The numbers that follow are not calculations or measurements: all are machine-learned estimates of what the specified method would give. Some random noise has been added.

Modelling a pair of adjacent defects in Si comprising one Hf atom in an interstitial position and an extra Au atom between lattice sites with surrogate HSE06, one finds that the pair binding strength (energy by which the neutral pair lies below its separate neutral constituents) is 1.59 eV.
For a system consisting of the Au_Si substitutional defect paired with a single Cu interstitial at nearest-neighbour distance in SiGe, ordered as zinc blende (the real alloy is random), the surrogate HSE06 association energy (energy released on pairing, with all species neutral) is about 1.1 eV.
The table lists the surrogate HSE06 pair dissociation energy (energy needed to split the neutral pair into isolated neutral defects) for a defect pair in germanium with interstitial S next to a substitutional Fe atom as 1.5 eV.
Question: For a single Cu atom replacing Si with one Nb atom in an interstitial position as its nearest neighbour in SiGe (F-43m) (remark: all defects neutral), what is the pairwise binding energy in surrogate HSE06? Answer: about 2.6 eV.
Surrogate HSE06 predicts the binding energy (separated minus paired, all defects neutral) for one Ru atom in place of a host Si atom with vanadium on the Si sublattice as its nearest neighbour in SiGe (F-43m) to be 1.3 eV.
Checked the surrogate HSE06 trapping energy (energy released when the neutral cluster binds one more neutral interstitial) for a vacant site bordered by three Be in substitutional positions in Ge (Fd-3m) with a single Al interstitial attached and got 3.5 eV.
Here the pair dissociation energy (energy needed to split the neutral pair into isolated neutral defects) for substitutional Co with C on the Ge sublattice as its nearest neighbour in Ge is given by surrogate HSE06 as about 0.34 eV.
Estimated pair binding energy for a substitutional Cd atom next to the Fe_i defect in Si (remark: all defects neutral) (surrogate HSE06): about 1.58 eV.
The surrogate HSE06 prediction for the total vacancy-dopant binding energy of the dopant-decorated vacancy SAl3V in Si (remark: all defects neutral) is 6.26 eV.
For a complex of Sr occupying one Ge site and the N_i defect at nearest-neighbour separation in SiGe, ordered as zinc blende (the real alloy is random) (remark: all defects neutral), we find the surrogate HSE06 pair binding energy to be about 2.63 eV.
Based on surrogate HSE06, the binding energy (separated minus paired, all defects neutral) for a single Ba atom replacing Ge next to As substituting for Ge in SiGe is estimated at 0.9 eV.
